Estimated by a model fitted to DFT

Calculations on interstitial Ge [+2] in α-Al2O3 with surrogate r2SCAN yield a migration barrier of 2.43 eV.
Calculations on an extra, interstitial Li atom beside interstitial Cl in zinc-blende GaAs with ML-HSE06 yield an energy released by the reaction Cl_i(-1) + Li_i(+1) → Cl_i–Li_i(0) of 0.64 eV.
Calculations on interstitial Li and an empty O lattice site on neighbouring sites in bixbyite In2O3 with estimated HSE06 yield an energy released by the reaction v_O(+1) + Li_i(+1) + e⁻ → v_O–Li_i(+1) of -0.02 eV.
With ML-predicted HSE06, we obtain for the Bi_C-O_C pair in C (Fd-3m) (remark: shallow levels aren't counted) a -1/-2 level, VBM-referenced of 5.01 eV.